Estimates for ideal, clean interfaces

* R3̄m sodium azide (011̄2)/Pnma potassium sulfate (001) interface: ML-r²SCAN+rVV10 work of separation 0.3 J/m²
* P4/mbm Hf3Ge2(111) on Pnma GeSe(100): ML-r²SCAN+rVV10 (remark: this method failed a lab check: work of separation) work of separation 2 J/m²
* I4/mcm Ta2Ni(110) on P42/nmc ZrO2(001): ML-r²SCAN+rVV10 (remark: this method failed a lab check: work of separation) work of separation 3.1 J/m²
* P3₂21 silica(101̄0)/I4₁/amd lutetium phosphate (100) interface: ML-r²SCAN+rVV10 work of separation 1.6 J/m²